Neural-network predictions (not simulated directly)

According to ML-r2SCAN, TlCd2AlCl4 (No. 1) has a r2SCAN gap without the coupling of 1.53 eV.
According to ML-r2SCAN, Mg3(LaO3)F3 (No. 176) has a zero point energy of 61.1 meV/atom.
According to ML-r2SCAN, Hf3TiZn2 (P4mm) has a permittivity at 633 nm (ε1) of 7.3.
At the ML-r2SCAN+rVV10 level, LiTbS2 (R-3m) shows a widest phonon gap of 2 cm-1.